Estimates, from a fitted model

compound | ML-estimated Debye temperature Θ_D [K]
FeGa5Sm | 349
Zr2Ni0.47Fe0.53 | 235
CrSnTe3 | 181
Lu5SiC2 | 297
CuLiSi2 | 472
Nb0.83Ti0.17 | 272
CuBaSb (P63/mmc) | 250
RuCa3 | 231
As3BaCoNa9S14 | 253
PrAu2Ge | 176
BaAsPt | 203
TaCo0.04Ni0.96Te5 | 170
Ca2TeO4 | 338
AuSiTe | 186
Mo2SrSi2C | 416
MgPRh | 356
PbCu2O4 | 305
ZnKN | 365
YPt4.55Ga0.45 | 272
AuCdSm | 193
IrMnSi | 353
TiHoC2 | 575
CoCrN | 565
Rh3Re7 | 431